Approximate values from a learned model:

ML-r2SCAN meta-GGA predicts that a neutral Sc vacancy in LiScTiNi$_2$Sn$_2$ in P1 (Sc-rich growth conditions) has a ΔE$_f$ of 3.76 eV.